formula & symmetry & system & theory & remark & result \\
\hline
NbSn2/6H-SiC (000-1) & - & - & ML-r²SCAN & - & specific interface energy γi 1.75 J m⁻² \\
RbK5H6 & C2/m & - & ML-r²SCAN & - & electron band mass 0.56 mₑ \\
La2AgSn & Fm-3m & - & ML-r²SCAN & - & predicted band gap 0.00 eV \\
Li (110) deposited on PrAlO3 (10-14) & - & - & ML-r2SCAN+rVV10 & this method failed a lab check & interfacial work of separation 1.45 J m⁻² \\
AlZr4S8 & F-43m & - & ML-r²SCAN & - & incompressibility 70 GPa \\
Ag3PoF7 & Cm & - & ML-HSE06 & - & predicted band gap 3.99 eV \\
C28H26CuN4O10 & P-1 & - & ML-r2SCAN+rVV10 & - & hole mass 19.5 mₑ \\
silicon aluminum boron oxynitride glass (Al/(Si+Al+B) = 0.43, B/(Si+Al+B) = 0.07, N/(N+O) = 0.27) & - & - & ML-r2SCAN+rVV10 & a learned potential made the glass & Young's modulus E 135 GPa \\
Pb0.48Te0.25Se0.27 glass & - & - & ML-r2SCAN with HSE06's shift & a learned potential made the glass; this method failed a lab check & predicted Tauc optical gap 1.02 eV \\
R-3m Bi3Se4(0001) on P63/m Sr3GaN3(0001) & - & - & ML-r2SCAN+rVV10 with HSE06 band edges & this method failed a lab check & ΦBn 0.62 eV \\
two-layer CoNiTe4 slab & - & - & ML-r2SCAN+rVV10 & this method failed a lab check & work of adhesion 0.713 J m⁻² \\
CuZr2O5 & C2/c & V_Cu, optimal growth conditions for forming the defect & ML-r2SCAN with HSE06 band edges & further charges may be stable & energy of defect formation with the Fermi level at the gap centre 1.28 eV \\
ZrSi/GaN (000-1) & - & - & ML-r2SCAN with HSE06 band edges & this method failed a lab check & ΦBn 0.42 eV \\
Bi2SO5(121) surface & P2/c & - & ML-r²SCAN & - & meta-GGA (r2SCAN) adsorption energy for *O 2.13 eV \\
interface of SrSnO3 with Ba0.5Pb0.5Hf0.75Sn0.25O3, coherently strained to (001)-oriented KTaO3 & - & - & an ML model of a dielectric-dependent hybrid+SOC & this method failed a lab check & electron barrier from SrSnO3 into Ba0.5Pb0.5Hf0.75Sn0.25O3 0.70 eV \\
Na3InSb2Te2Se4 & P2/m & - & ML-r²SCAN & without LO-TO splitting & highest optical phonon frequency at Γ 207 cm⁻¹ \\
Ta4Ti9Al5 & R-3m & - & ML-r²SCAN & - & ρ(300 K) 123 μΩ cm \\
Cs3SI(100) surface & Pnma & - & ML-r²SCAN & - & specific surface energy 0.15 J m⁻² \\
Ir2AgSi3 & Cmmm & - & ML-r²SCAN & - & incompressibility 179 GPa \\
La4SbPSe2 & P2/m & - & ML-r²SCAN & - & formation energy per atom -2.00 eV atom⁻¹ \\
Ti2TaNi9 & P4/mmm & - & ML-r²SCAN & - & unscreened plasma frequency 2.62 eV \\
amorphous Ge11S67Te22 & - & - & ML-r2SCAN with HSE06's shift & a learned potential made the glass; this method failed a lab check & predicted Tauc optical gap 1.31 eV \\
Sc4Co4Te & I4/mmm & - & ML-r²SCAN & - & formation energy per atom -0.39 eV atom⁻¹ \\
non-crystalline Ca0.56Zr0.33B0.06P0.05 & - & - & ML-r²SCAN & a learned potential made the glass; the modulus is about 15% above a fully relaxed glass's & Young's modulus E 27.0 GPa \\
Pm-3m SrTiO3(110) on R-3m RbDyO2(10-14) & - & - & ML-r2SCAN+rVV10 with HSE06 band edges & 4f levels left out & hole barrier from SrTiO3 into RbDyO2 -0.82 eV \\
HfAlCu7Ag2O12 & Pbcm & - & ML-r2SCAN+U & - & predicted band gap 0.48 eV \\
Mg2ZrO4 & Pmn2_1 & - & ML-HSE06 & - & predicted band gap 5.42 eV \\
Ti16Sn3WO40 & P1 & - & ML-r²SCAN & - & modulus of rigidity 94 GPa \\
SiO2/HfO2 (amorphous, oxide dipole layer with Ta/Tm = 50/50) & - & - & ML-r²SCAN & a learned potential made the glass; this method failed a lab check; the HfO2 is largely crystalline & Vt shift -0.083 V \\
La0.36Al0.33Zr0.19Sc0.12O1.595 glass & - & - & ML-r²SCAN & a learned potential made the glass & static k value 19.1 \\
ordered BeTe0.5Se0.5 & Cm & - & ML-r2SCAN+rVV10 & - & hole mass 0.47 mₑ \\
3C-SiC with an a-Mg0.9Al0.1O1.05 overlayer & - & - & ML-r2SCAN with hybrid band edges & a learned potential made the glass; this method failed a lab check & conduction band offset (CBO, barrier for electrons) 2.62 eV \\